Learned estimates of DFT results for materials that may not exist (not first-principles results)

compound & space group & method & result \\
\hline
TaMnVGe & F$\bar{4}$3m & ML-r²SCAN & λ$_{dip}$ (reflectance) 525 nm \\
Ru$_2$NiYC & P4/mmm & ML-r²SCAN & degree of transport spin polarisation -35 % \\
Ga$_6$Pd$_5$Rh & Cmmm & ML-r²SCAN & imaginary part of the dielectric function at 633 nm 7.6 \\
AlLaGe & Cmcm & ML-r²SCAN & bulk modulus 74 GPa \\
Zn$_4$Ag$_3$Mn & Pmna & ML-r²SCAN & reflectance at a wavelength of 550 nm 65.5 % \\
In16Pd7RhAu16 & Pmmm & ML-r²SCAN & Young's modulus 71 GPa \\
Al$_3$Au$_6$Ca$_2$ & C222 & ML-r²SCAN & D(E$_F$) 0.350 per eV per atom \\
Sn$_4$Pd$_8$Y$_3$ & P6$_3$mc & ML-r²SCAN & D(E$_F$) 0.497 per eV per atom \\
TaMnF$_6$ & C2/m & ML-r²SCAN+rVV10 & κ$_L$,min 0.605 W/m·K \\
In$_4$Cs$_6$Fr$_2$TeSe$_3$O$_{24}$ & R3m & ML-HSE & estimated lowest direct energy gap with spin–orbit effects 3.71 eV \\
ZnSiSbAs & R3m & ML-HSE & estimated lowest direct energy gap with spin–orbit effects 0.57 eV \\
Co$_2$LaSb$_2$ & I4/mmm & ML-r²SCAN & SOC-corrected cohesive energy 4.11 eV/atom \\
Ga$_6$Mn$_4$Ba & P$\bar{6}$m2 & ML-r²SCAN & T$_{vis}$ of a 10 nm film 22.0 % \\
RaGeF6 & R-3 & ML-r²SCAN & Θ$_D$ from the first moment of the phonon DOS 554 K \\
Mo$_2$LaSrO$_8$ & I$\bar{4}$ & ML-r²SCAN+U & electron DOS effective mass 4.8 m0 \\
RaAgP & P-6m2 & ML-r²SCAN & reflectance at a wavelength of 450 nm 39.6 % \\